Estimates for ideal, clean interfaces

Sn (100) deposited on fluorite-type ThO2 (111)
functional: ML-predicted r²SCAN+rVV10
remark: this method failed a lab check: a work of adhesion's change between two substrates
work of separation: 0.47 J/m²

Rh(111) on SrMoO3(110) (cubic perovskite structure)
functional: ML-predicted r²SCAN+rVV10
remark: this method has passed no lab check, and failed one on pairs that react
work of separation: 2.23 J/m²

Fm-3m ScAs(100) on I4/mcm SrS2(001)
functional: ML-predicted r²SCAN+rVV10
remark: this method failed a lab check: work of separation
work of separation: 0.99 J/m²

TiSe2 (0001) (P-3m1)/Rb2PtS2 (011) (Immm) interface
functional: ML-predicted r²SCAN+rVV10
remark: this method failed a lab check: work of separation
work of separation: 0.46 J/m²

BiS2 (10-1) (C2/m)/CeO2 (111) (Fm-3m) interface
functional: ML-predicted r²SCAN+rVV10
work of separation: 0.7 J/m²

I4/mcm Zr2Si(101) on Pm-3m Sr3BiN(100)
functional: ML-predicted r²SCAN+rVV10
remark: this method failed a lab check: work of separation
work of separation: 1.61 J/m²

Cr (110) deposited on scheelite-type LiYF4 (112)
functional: ML-predicted r²SCAN+rVV10
remark: this method failed a lab check: a work of adhesion's change between two substrates
work of separation: 0.83 J/m²

P-62m TaN(10-10) on R-3 ZnGeO3(0001)
functional: ML-predicted r²SCAN+rVV10
remark: this method failed a lab check: work of separation
work of separation: 2.57 J/m²

Pt (100) (Fm-3m)/PtAl (110) (P213) interface
functional: ML-predicted r²SCAN+rVV10
work of separation: 4.35 J/m²

R-3m BaGeF6(11-20) on F-43m InAs(110)
functional: ML-predicted r²SCAN+rVV10
work of separation: 0.24 J/m²

AgMg(110) on GeO2(110) (rutile structure)
functional: ML-predicted r²SCAN+rVV10
remark: this method failed a lab check: a work of adhesion's change between two substrates
work of separation: 1.57 J/m²

Te (10-10) (P3121)/Rh2S3 (100) (Pbcn) interface
functional: ML-predicted r²SCAN+rVV10
work of separation: 0.89 J/m²